Learned estimates of DFT results (not first-principles results):

[ML-DFT (r2SCAN)] Mg2ScCr3Se8 (space group R-3m), (0001) surface plane: ionization energy = 4.89 eV
[ML-r2SCAN+rVV10 with HSE06 band edges] F-43m BP(110) covered by C2/c Bi2Se3O10(100): valence offset (film less substrate) = -2.50 eV
[ML-r2SCAN with HSE06's shift] amorphous Si89Zr11 oxynitride with 35% N (remark: a learned potential made the glass; this method failed a lab check): estimated Tauc gap = 4.10 eV
[ML-DFT (r2SCAN)] Y2Ni3PtAs4 (space group P-4m2): estimated band gap = 0.00 eV